# A fitted model's guesses for possibly hypothetical materials (not calculations)

[ML-r2SCAN+rVV10] C4H3RbBi2S4 (#15): effective hole mass = 2.4 m₀
[ML-r2SCAN+U] BiNbO6Ti (#33): electron band mass = 2.2 m₀
[ML-r2SCAN with HSE06's shift] Te-Ge-Sb glass (33 at.% Ge and 21 at.% Sb, balance Te) (remark: a learned potential made the glass; this method failed a lab check): estimated Tauc gap = 0.4 eV
[ML-r²SCAN] BaBi2Pb2 (#139), (100) surface plane: surface formation energy = 0.3 J m⁻²
[ML-PBEsol with spin–orbit coupling] Ge2PtRh (#225): electrical resistivity at 300 K = 39 μΩ-cm
[an ML model of a dielectric-dependent hybrid with spin–orbit coupling] β-Al1.25Ga0.75O3/β-Al1.25In0.25Ga0.5O3 on β-In0.5Ga1.5O3(−201) (remark: this method failed a lab check): band offset CBM(β-Al1.25In0.25Ga0.5O3) − CBM(β-Al1.25Ga0.75O3) = -0.2 eV
[ML-r2SCANh] Mg2O7P2 (#15), Va_O[0] center, O-rich: formation enthalpy = 4.8 eV
[ML-r²SCAN] Rb4Sc14Se21 (C2/m): G = 25 GPa
[ML-HSE06] amorphous Si41Y32Al27 oxide (remark: a learned potential made the glass): estimated bandgap energy with band tails included = 5.7 eV
[ML-HSE06] Cr2In3O12Sc (#2), (1-10) surface plane, from the bulk band edges: VBM depth below vacuum = 8.4 eV
[ML-r2SCAN+rVV10 with HSE06 band edges] PtSe2(0001) (P-3m1) contact on Li2PdO2(001) (Immm) (remark: this method failed a lab check): φ_Bn = 2.1 eV
[ML-r²SCAN] Al4In3La2Mg (#115): bulk modulus = 63 GPa
[ML-r2SCAN+rVV10] Sr2GaGeAs (P21/m): plasma frequency = 0.3 eV
[ML-r2SCAN+rVV10] C14H11RhN2O11 (I-42m): electron band mass = 6 m₀
[ML-HSE06 with spin–orbit coupling] Al0.0625Ga0.9375As0.625P0.375/Cd0.4375Mg0.5625Se on InP(001) (remark: this method failed a lab check): band offset VBM(Al0.0625Ga0.9375As0.625P0.375) − VBM(Cd0.4375Mg0.5625Se) = 1.3 eV
[ML-r²SCAN] La4RhCo12 (Im-3m): estimated band gap = 0.0 eV